thallium manganese calcium sulfide Tl2MnCaS4 in No. 33 | ML-r²SCAN | E_coh (SOC): 3.53 eV per atom
Ti9Nb2In2Te4W in No. 1 | ML-r²SCAN | E_coh (SOC): 4.54 eV per atom
Ba2PtInSn5 intermetallic in No. 36 | ML-r2SCAN+rVV10 | E_coh (SOC): 3.74 eV per atom
Ba3AgPd in P21/m | ML-r²SCAN | E_coh (SOC): 2.92 eV per atom